| crystal | space group | case | method | remark | result |
|---|---|---|---|---|---|
| ordered CdTe0.75S0.25 | Pmm2, No. 25 | F dopant on a Te site (F_Te), in the growth limit that most favours this defect | ML-r²SCAN+rVV10 with HSE06 band edges | further charges may be stable | formation energy with the Fermi level at midgap 1.08 eV |
| CsPdSe | P21/c | neutral Se vacancy, Se-rich | ML-r²SCAN | - | formation energy 3.25 eV |
| MgBiScO6 | P-1, No. 2 | neutral O vacancy (V_O), at the O-rich extreme | ML-r²SCAN+rVV10 | - | formation energy 0.62 eV |
| NiZr2N2 | I4/mmm, No. 139 | - | ML-r²SCAN | - | predicted energy gap 0.00 eV |
| Sr4SiRuO8 | Cmmm, No. 65 | - | ML-PBEsol+U | without LO-TO splitting | highest Γ-point phonon frequency 818 cm^-1 |
| Y3RhCu2 | P4/mmm, No. 123 | - | ML-r²SCAN | - | predicted energy gap 0.00 eV |
| La2Y4Sb3N2 | I4/mmm, No. 139 | - | ML-r²SCAN | - | plasma energy ħω_p 2.54 eV |
| amorphous HfSiO4 with a crystalline NbCdC2 overlayer, with 7 interfacial O atoms per nm² | - | - | ML-r²SCAN | a learned potential made the glass; this method failed a lab check | Φ_m,eff 4.65 eV |